# Approximate values from a learned model for possibly hypothetical materials (not calculations)

According to ML-r2SCAN+rVV10 shifted to the HSE06 gap, Rb2HgCd2Te4 [C2/m] has an optical anisotropy Δn (589 nm) of 0.3.

At the ML-r2SCAN shifted to the HSE06 gap level, CaMg5As4 [P-3m1] shows an optical anisotropy Δn (589 nm) of 0.14.

At the ML-r2SCAN+rVV10 shifted to the HSE06 gap level, C11H18N4Te2Se2 [P-1] shows an optical anisotropy Δn (589 nm) of 0.8.

At the ML-r2SCAN+rVV10 shifted to the HSE06 gap level, Sr2W2Se7S [Pmmn] shows an optical anisotropy Δn (589 nm) of 0.5.

At the ML-r2SCAN+U shifted to the HSE06 gap level, Mg4Si3MoO12 [P-1] shows an optical anisotropy Δn (589 nm) of 0.07.

According to ML-r2SCAN shifted to the HSE06 gap with spin–orbit coupling, Cd2(SO4)(OH)2 [C2/c] has an optical anisotropy Δn (589 nm) of 0.019.

At the ML-r2SCAN shifted to the HSE06 gap level, Bi(HF)(BF4)2F [P21/m] shows an optical anisotropy Δn (589 nm) of 0.018.

At the ML-r2SCAN+rVV10 shifted to the HSE06 gap level, Sc2SnCl8 [C2/m] shows an optical anisotropy Δn (589 nm) of 0.21.